Estimated by a model fitted to DFT

estimated r²SCAN+rVV10 run on Fm-3m Al(110) on I4/mcm TlInSe2(100) (remark: this method failed a lab check: work of separation) finished: work of separation per unit area = 0.5 J m⁻²
estimated r²SCAN+rVV10 run on RbLuO₂(101̄4)/ThO₂(111) finished: work of separation per unit area = 0.8 J m⁻²
estimated r²SCAN+rVV10 run on MnTe(0001)/PtS₂(0001) finished: work of separation per unit area = 0.2 J m⁻²
estimated r²SCAN+rVV10 run on I41/amd Sn(101) on Pm-3m CoGa(110) finished: work of separation per unit area = 2 J m⁻²
estimated r²SCAN+rVV10 run on monoclinic MoO₂(010)/Ba₅Nb₄O₁₅(0001) (remark: this method failed a lab check: work of separation) finished: work of separation per unit area = 0.7 J m⁻²
estimated r²SCAN+rVV10 run on P4/mmm MnIr(112) on I41/a CaWO4(001) (remark: this method failed a lab check: work of separation) finished: work of separation per unit area = 1 J m⁻²
estimated r²SCAN+rVV10 run on MoB(001)/ScVO₄(101) (remark: this method failed a lab check: work of separation) finished: work of separation per unit area = 1 J m⁻²
estimated r²SCAN+rVV10 run on NiSb(101̄0)/AgGaS₂(110) (remark: this method failed a lab check: work of separation) finished: work of separation per unit area = 0.8 J m⁻²
estimated r²SCAN+rVV10 run on V₃B₄(110)/NbAs(101) finished: work of separation per unit area = 3.3 J m⁻²
estimated r²SCAN+rVV10 run on α-W(111)/MnO₂(101) (remark: this method failed a lab check: work of separation) finished: work of separation per unit area = 3.8 J m⁻²
estimated r²SCAN+rVV10 run on YPt₃(111)/Ag₃Sn(100) finished: work of separation per unit area = 2.8 J m⁻²
estimated r²SCAN+rVV10 run on Pnnm CaBr2(110) on R-3 La4Ti3O12(0001) finished: work of separation per unit area = 0.3 J m⁻²
estimated r²SCAN+rVV10 run on AlP(111)A/ε-GaSe(0001) finished: work of separation per unit area = 0.4 J m⁻²
estimated r²SCAN+rVV10 run on HfS₃(001)/rhombohedral Ga₂O₃(011̄2) finished: work of separation per unit area = 0.4 J m⁻²
estimated r²SCAN+rVV10 run on Ti₆Ge₅(010)/Mg(0001) finished: work of separation per unit area = 1.7 J m⁻²
estimated r²SCAN+rVV10 run on I4/mmm ZrH2(112) on P63/mmc Sr(10-11) finished: work of separation per unit area = 1.3 J m⁻²
estimated r²SCAN+rVV10 run on NbRu(111)/MgAu(110) finished: work of separation per unit area = 3.1 J m⁻²
estimated r²SCAN+rVV10 run on YGe(010)/La₂O₂Te(102) (remark: this method failed a lab check: work of separation) finished: work of separation per unit area = 1.1 J m⁻²
estimated r²SCAN+rVV10 run on PrB₆(111)/Zr₂InN(0001) finished: work of separation per unit area = 3.6 J m⁻²
estimated r²SCAN+rVV10 run on Pm-3m HoRh(111) on Fd-3m LaRu2(111) finished: work of separation per unit area = 3.1 J m⁻²
estimated r²SCAN+rVV10 run on Pt₆Si₅(001)/LaPb₃(111) finished: work of separation per unit area = 2.3 J m⁻²
estimated r²SCAN+rVV10 run on cubic TaN(100)/BP(100) (remark: this method failed a lab check: work of separation) finished: work of separation per unit area = 3.3 J m⁻²
estimated r²SCAN+rVV10 run on BaPd(010)/NaI(100) (remark: this method failed a lab check: work of separation) finished: work of separation per unit area = 0.4 J m⁻²
estimated r²SCAN+rVV10 run on R-3m PdCoO2(0001) on P63/mmc Be(10-10) finished: work of separation per unit area = 5.4 J m⁻²